# ML estimates

compound  symmetry  theory  electron band mass [m_0]
SrMn3(ZrO3)4  R32  ML-r2SCAN+U  1.68
CuScSe2  P3m1  ML-DFT (r2SCAN)  0.88
FrCsVS3  C2/m  ML-r2SCAN+rVV10  4.3
NaP3O8  C2/m  ML-DFT (r2SCAN)  0.60
Rb₄Gd₂O₅  No. 8  ML-DFT (r2SCAN)  0.52
Mn₃Cr₃Nb₂O₁₆  No. 1  ML-r2SCAN+U  7.3
Cs3TaTe4  I-43m  ML-r2SCAN+rVV10  0.94
C₆H₁₂O  No. 7  ML-r2SCAN+rVV10  2.49
InF3  C2/m  ML-r2SCAN+rVV10  0.56
Zn₂AlSbTe₂  No. 9  ML-r2SCAN+rVV10  0.176
La3TiSb3O14  I41/amd  ML-r2SCAN+rVV10  0.66
Sr₄Ag₄Ge₂S₉  No. 55  ML-r2SCAN+rVV10  0.42